These calculated values have been blurred a little, so none is exact.

With the approximate r2SCAN with HSE06 band edges functional, the electron Schottky barrier for Ir on 6H-SiC(000-1) (remark: this method failed its lab check) works out to about 0.85 eV.
Here the binding energy Eb (C_O•••• + V_O•• -> (C_O–V_O)••••••, > 0 is attractive) for the complex formed by C on the O site and an O vacancy in monoclinic HfO₂ (P2₁/c) (remark: C_O–v_O(+6) may not be converged) is given by approximate PBE0 as -0.57 eV.
With approximate r2SCAN+rVV10 with HSE06 band edges, the valence band lineup (GeSe measured from Cu₂ZnSiS₄) for an orthorhombic GeSe(100)/wurtz-stannite Cu₂ZnSiS₄(010) junction is 0.06 eV.
Note that the approximate PBE0 metastable charge-state transition level (4+/5+) referenced to the VBM for C on O's site next to Hf on Ga's site in β-Ga2O3 (C2/m) (remark: C_O–Hf_Ga(+5) may not be converged; the host may rearrange around C_O–Hf_Ga(+5)) is about 1.9 eV.
Going by approximate PBE0, the charge-state transition level (4-/3-) referenced to the VBM for the complex formed by a Hf vacancy and an O vacancy in monoclinic HfO₂ (remark: v_Hf–v_O(-4) may not be converged) should be 5.89 eV.
The conduction band lineup (WTeSe measured from MgAl₂Se₄) obtained with approximate r2SCAN+rVV10 with HSE06 band edges for a WTeSe/MgAl₂Se₄ heterobilayer is about -0.21 eV.
Method: approximate hybrid DFT (HSE06); property: binding energy Eb (neutral defects, > 0 is attractive); structure: Si on Hf's site next to Y on Hf's site in HfO2 (Pca21); value: about 0.57 eV.
For a monoclinic Y₂Si₂O₇(010)/tetragonal SnO₂(110) junction, approximate r2SCAN+rVV10 with HSE06 band edges gives the conduction band lineup (Y₂Si₂O₇ measured from SnO₂) as 4.24 eV.
The approximate hybrid DFT (HSE06) result for the energy barrier for migration within the (0 0 1) plane of Cᵢ diffusion in trigonal La₂O₃ (P3̄m1, hexagonal, q=-2) is about 1.84 eV.
System: arsenic replacing silicon at site 2 (surrounded by 2 Ti and 2 Si) in atomic plane 1 of sample 10 of an amorphous Ti₀.₅₀Si₀.₅₀ contact on silicon; functional: approximate HSE06 (VASP, unrelaxed); dopant segregation energy referenced to the bulk: about -0.81 eV.
In the case of MoSe2 on SiH (remark: this method failed a lab check: barrier for holes), the valence band lineup (SiH measured from MoSe₂) from approximate r2SCAN+rVV10 with HSE06 band edges is about 0.20 eV.
Modelling As in place of Si at the interface of GaP on Si(001) (1.69×10¹⁴ per cm²) with approximate hybrid DFT (HSE06), one finds that the impurity energy at the interface relative to the Si interior is -0.08 eV.
For the binding energy Eb (neutral defects, > 0 is attractive) of the complex formed by In on the Ga site and a Be interstitial defect in hexagonal GaN, approximate hybrid DFT (HSE06) yields about 0.2 eV.
Evaluating the hole Schottky barrier for TiN on AlN(000-1) (remark: this method failed its lab check) with approximate r2SCAN with HSE06 band edges gives about 4.32 eV.
Applied to Taᵢ diffusion in cubic SZn (F4̄3m, zinc-blende, q=+2, unpaired electrons: 3) (remark: If the spin changes on the way, to 1 unpaired electrons, the barrier in r2SCAN could be as low as 1.21 eV; If the spin changes on the way, to 1 unpaired electrons, the barrier in HSE06 could be as low as 1.48 eV), approximate DFT (r2SCAN) gives the 3D migration barrier as 0.9 eV.
Approximate r2SCAN+rVV10 with HSE06 band edges predicts the valence band lineup (LiBr measured from CdSe) for a cubic LiBr(100)/cubic CdSe(100) junction to be -1.89 eV.
For the complex formed by Ga on the Si site and Ge on the Si site in 4H-CSi, we find the approximate hybrid DFT (HSE06) binding energy Eb (neutral defects, > 0 is attractive) to be about 0.10 eV.
In the case of the complex formed by C on the O site and In on the Hf site in monoclinic HfO₂, the binding energy Eb (neutral defects, > 0 is attractive) from approximate hybrid DFT (HSE06) is 2.95 eV.
